Estimated by a model fitted to DFT

the Sn(100)/MgF2(101) (rutile type) interface was studied in ML-r2SCAN+rVV10 (remark: this method failed a lab check: a work of adhesion's change between two substrates), where its separation work equals 0.3 J/m2.

P6/mmm ScB2(0001) on P-62m SrP(10-10) was studied in ML-r2SCAN+rVV10 (remark: this method failed a lab check: work of separation), where its ideal work of separation (W_sep) equals 2.5 J/m2.

cubic ZrRh3(100) deposited on tetragonal Bi2O2Te(101) was studied in ML-r2SCAN+rVV10 (remark: this method failed a lab check: work of separation), where its ideal work of separation (W_sep) equals 2.4 J/m2.

Within ML-r2SCAN+rVV10, tetragonal CuAlTe2(110) deposited on tetragonal Cu2CdGeTe4(110) is found to have an ideal work of separation (W_sep) of 0.8 J/m2.

Pm-3n Mo3Ge(100) on Fm-3m Co(100) was studied in ML-r2SCAN+rVV10, where its ideal work of separation (W_sep) equals 4.6 J/m2.

cubic ZrCoBi(100) deposited on tetragonal AgGaSe2(101) was studied in ML-r2SCAN+rVV10, where its ideal work of separation (W_sep) equals 1.5 J/m2.

Within ML-r2SCAN+rVV10, the Ba(110)/WO3(001) (monoclinic tungsten trioxide type) interface (remark: this method failed a lab check: a work of adhesion's change between two substrates) is found to have a separation work of 2.6 J/m2.

Within ML-r2SCAN+rVV10, P6/mmm LaGa2(10-12) on I41/amd Sn(110) is found to have an ideal work of separation (W_sep) of 1.9 J/m2.

orthorhombic Cu2MgSiS4(010) deposited on orthorhombic CuSbS2(001) was studied in ML-r2SCAN+rVV10, where its ideal work of separation (W_sep) equals 0.8 J/m2.

Within ML-r2SCAN+rVV10, hexagonal ThNi2(10-10) deposited on cubic Pb(111) is found to have an ideal work of separation (W_sep) of 2.4 J/m2.

Within ML-r2SCAN+rVV10, orthorhombic Pt2Ge3(100) deposited on monoclinic Zn2V2O7(021) (remark: this method failed a lab check: work of separation) is found to have an ideal work of separation (W_sep) of 1.2 J/m2.

Within ML-r2SCAN+rVV10, Pm-3m Cu3Au(110) on Pnnm Pd2B(010) is found to have an ideal work of separation (W_sep) of 2.9 J/m2.